Estimates for ideal, clean interfaces

With surrogate r2SCAN+rVV10, we obtain for an I4/mcm Nb5Si3(101)/Im-3m Na(110) junction a work of interfacial separation of 1.28 J/m^2.
Calculations on a Cmcm ZrGe2(021)/I4/mmm Y2BiO2(101) junction with surrogate r2SCAN+rVV10 yield a work of interfacial separation of 1.07 J/m^2.